Neural-network predictions for known or invented materials (not first-principles results).

BaFe2Sn2 in P21/c, neutral Fe vacancy, Fe-rich; ML-DFT (r2SCAN); ΔEf: 0.32 eV